Values estimated by a neural network for known or invented materials (not first-principles results)

ML-r2SCAN+rVV10 gives ScSrRbBr6 in P-31c, trigonal a splitting of the top two valence bands of 0.00 eV.
ML-DD-r2SCANH gives Al4BeMg3Ge4C9 in Cmcm, orthorhombic a DD-r2SCANH minimum direct gap minus fundamental gap of 0.21 eV.
ML-r2SCAN+U predicts that KVCl2O8 in R-3, rhombohedral has a vibrational free energy at 200 K of 69 meV per atom.
ML-r2SCAN+rVV10 predicts that cubic ZnSe(111)A on top of high-temperature hexagonal BaAl2O4(0001) has an interface dipole potential of 0.9 eV.